Within ML-HSE06 with spin–orbit coupling, the In$_{0.1875}$Ga$_{0.8125}$As$_{0.5625}$P$_{0.4375}$/In$_{0.25}$Ga$_{0.75}$P interface, strained to GaAs$_{0.0625}$P$_{0.9375}$ (001) (remark: this method failed a lab check) is found to have a valence band lineup (first layer measured from the second layer) of 0.4 eV.
orthorhombic CuTe$_2$InS$_4$ (C222, no. 21) was studied in ML-DFT (r2SCAN), where its bulk modulus equals 29 GPa.
Within ML-DFT (r2SCAN), a (11$\bar{1}$) slab of monoclinic La$_4$RuSi (C2/c, no. 15) is found to have a nitrogen adsorption energy calculated with the r²SCAN functional of -2.4 eV.
orthorhombic CsErW$_2$O$_8$ (Pna2$_1$, no. 33) was studied in ML-DFT (r2SCAN) (remark: without LO-TO splitting), where its maximum zone-center phonon frequency (no LO-TO splitting) equals 975 1/cm.
Within ML-r²SCAN+rVV10 with HSE06 band edges, W(110) in contact with V$_2$O$_5$(001) (shcherbinaite structure) is found to have a Schottky barrier Φ$_n$ of 0.4 eV.
A (131) slab of orthorhombic GdYAg$_2$Se$_4$ (Cmm2, no. 35) was studied in ML-DFT (r2SCAN), where its ionization potential equals 5.2 eV.
Within ML-DFT (r2SCAN), a (210) slab of cubic BiRuSe (P2$_1$3, no. 198) is found to have a vacuum work function of 4.5 eV.
Within ML-r²SCAN+rVV10 with HSE06 band edges, a bcc Nb(100) contact on rhombohedral CaCN$_2$(01$\bar{1}$2) (remark: this method failed a lab check) is found to have a Schottky barrier Φ$_n$ of 1.5 eV.
Within ML-DFT (r2SCAN), orthorhombic Pd$_3$Mg$_4$ (Immm, no. 71) is found to have a G of 34 GPa.
a Co$_3$Pb gate on a-Al$_2$O$_3$ was studied in ML-DFT (r2SCAN) (remark: a learned potential made the glass), where its unrelaxed work of separation equals 0.2 J m⁻².
Within ML-r²SCAN with hybrid band edges, amorphous Y1O1.29N0.14 on 4H-SiC (remark: a learned potential made the glass; this method failed a lab check) is found to have a conduction-band offset ΔE$_c$ (insulator relative to the semiconductor) of -0.2 eV.
monoclinic ZrSe$_2$S$_6$ (C2/m, no. 12) was studied in ML-r²SCAN+rVV10, where its CBM effective mass equals 0.4 m₀.
Within ML-DFT (r2SCAN), a neutral missing carbon atom (VC) in orthorhombic nickel monocarbide (Cmcm, no. 63) (at the C-rich extreme) is found to have a formation energy E$_f$ of -0.1 eV.
Within ML-r²SCAN on a learned potential's paths, Ir migration by the interstitial mechanism in Fe9Ni2Ir3Pd (R-3) (path: the easiest) is found to have a barrier height for migration of 0.7 eV.
Within ML-r²SCAN with HSE06 band edges, magnesium incorporated on the indium sublattice (MgIn) in cubic InAl$_3$As$_4$ (P$\bar{4}$3m, no. 215) (remark: further charges may be stable) is found to have a trap level E$_t$ − E$_v$ (0/-) of 0.1 eV.
trigonal Dy$_2$Si$_{12}$As$_7$ (P$\bar{3}$, no. 147) was studied in ML-r²SCAN, from the Fermi surface, where its mean intraband plasma frequency equals 2.0 eV.
Within ML-r²SCAN+rVV10, a (112) slab of tetragonal NaIn$_2$Ga (P4/mmm, no. 123) is found to have a vacuum work function of 3.4 eV.
As$_{29}$Ga$_{14}$Si$_{13}$Sb$_{44}$ glass was studied in ML-r²SCAN+rVV10 (remark: a learned potential made the glass), where its modulus of elasticity in tension equals 43 GPa.
Cu(001) in contact with Pd-terminated PdCoO$_2$(0001) (delafossite structure) was studied in ML-r²SCAN+rVV10 (remark: this method failed a lab check), where its reversible work per unit area to separate the interface into two free surfaces equals 4.2 J m⁻².
Within ML-r²SCAN+rVV10, a (001) slab of monoclinic Fr$_2$PbSnBr$_2$Cl$_4$ (P2$_1$/m, no. 11) is found to have an ionization potential of 5.7 eV.
Within ML-DFT (r2SCAN), CaY2PdAl3Ge2 (Amm2) is found to have a bulk modulus of 86 GPa.
The (001) surface of NaCa2I2Cl2F (P-1) was studied in ML-r²SCAN+rVV10, where its ionization potential equals 7.1 eV.
Within ML-r²SCAN+rVV10 with HSE06 band edges, Os(0001) in contact with CaSnO$_3$(001) (orthorhombic perovskite structure) is found to have a Schottky barrier Φ$_n$ of 0.9 eV.
hydrogen in tungsten at 600 K was studied in ML-DFT (r2SCAN), where its ΔG$_{seg}$ at grain boundaries equals -1.4 eV.